At the ML-r²SCAN with HSE06 band edges level, the Pt₃Pb/germanium(110) interface (remark: this method failed a lab check) shows a barrier height ΦBn of 0.67 eV.

According to ML-r²SCAN with HSE06 band edges, LaC2 on Ge(111) (remark: this method failed a lab check) has a barrier height ΦBn of 0.41 eV.

At the ML-r²SCAN with HSE06 band edges level, the zirconium dodecaboride/gallium nitride (10-10) interface (remark: this method failed a lab check) shows a barrier height ΦBn of 0.62 eV.

At the ML-r²SCAN with HSE06 band edges level, the rhodium germanide/silicon(111) interface (remark: this method failed a lab check) shows a barrier height ΦBn of 0.60 eV.

At the ML-r²SCAN with HSE06 band edges level, the Ti₃Ga/zinc oxide (000-1) interface (remark: this method failed a lab check) shows a barrier height ΦBn of -0.17 eV.

According to ML-r²SCAN with HSE06 band edges, the CuAl/c-BN(001) interface (remark: this method failed a lab check) has a barrier height ΦBn of 2.92 eV.

According to ML-r²SCAN with HSE06 band edges, the Pd₅B₂/α-Ga₂O₃(0001) interface (remark: this method failed a lab check) has a barrier height ΦBn of 1.10 eV.

According to ML-r²SCAN with HSE06 band edges, the Rh₂Si/aluminum nitride (0001) interface (remark: this method failed a lab check) has a barrier height ΦBn of 2.70 eV.

At the ML-r²SCAN with HSE06 band edges level, the platinum ditelluride/cadmium selenide (0001) interface (remark: this method failed a lab check) shows a barrier height ΦBn of 0.11 eV.

At the ML-r²SCAN with HSE06 band edges level, the Zr₂Ag/silicon(001) interface, with S segregation (remark: this method failed a lab check) shows a barrier height ΦBn of 0.28 eV.

At the ML-r²SCAN with HSE06 band edges level, the HfGa₂/aluminum nitride (10-10) interface (remark: this method failed a lab check) shows a barrier height ΦBn of 2.40 eV.

At the ML-r²SCAN with HSE06 band edges level, La5Si3 on GaAs(110) (remark: this method failed a lab check) shows a barrier height ΦBn of 0.57 eV.

At the ML-r²SCAN with HSE06 band edges level, Ti3Ir on 4H-SiC(0001) (remark: this method failed a lab check) shows a barrier height ΦBn of 0.85 eV.

At the ML-r²SCAN with HSE06 band edges level, the TiCr₂/β-Ga₂O₃(100) interface (remark: this method failed a lab check) shows a barrier height ΦBn of 0.21 eV.

According to ML-r²SCAN with HSE06 band edges, the VNi₃/AlGaN₂(0001) interface (remark: this method failed a lab check) has a barrier height ΦBn of 1.64 eV.

At the ML-r²SCAN with HSE06 band edges level, the Nb₃Pt/AlGaN₂(10-10) interface (remark: this method failed a lab check) shows a barrier height ΦBn of 1.76 eV.